Surrogate-model predictions

At the surrogate HSE06 level, the Li_i defect next to an interstitial N atom in bulk 2H-WSe2 (remark: shallow levels aren't counted) shows a +2/+1 level relative to the VBM of 0.25 eV.
According to surrogate HSE06, the Ag_Sn-W_Sn complex in rutile SnO2 in P42/mnm (remark: shallow levels aren't counted) has a +2/+1 charge-state transition energy above the VBM of 0.18 eV.
According to ML-HSE06, the Sr_Al-Te_N complex in wurtzite AlN in P63mc (remark: shallow levels aren't counted) has a (+2/+1) level measured from the valence band maximum of 1.29 eV.
At the ML-estimated HSE06 level, a nearest-neighbor pair of a Li interstitial and Lu on the Hf site in polar orthorhombic HfO2 (remark: shallow levels aren't counted) shows a E(0/-2) − E_VBM of 5.61 eV.
At the estimated HSE06 level, interstitial Cr next to interstitial H in c-BN (remark: shallow levels aren't counted) shows a (+3/+2) level measured from the valence band maximum of 1.26 eV.
According to estimated HSE06, a Be_i interstitial beside a vacant N site in wurtzite GaN (remark: shallow levels aren't counted) has a +3/+1 thermodynamic level (from VBM) of 1.56 eV.
According to ML-predicted HSE06, the I_Se-In_Zn complex in sphalerite ZnSe (remark: shallow levels aren't counted) has an energy of the +2/0 transition above the valence band top of 2.27 eV.
According to ML-estimated HSE06, a complex of Ag in place of one In atom and interstitial O in bixbyite In2O3 (remark: shallow levels aren't counted) has a transition level for +1/0 relative to the VBM of 0.65 eV.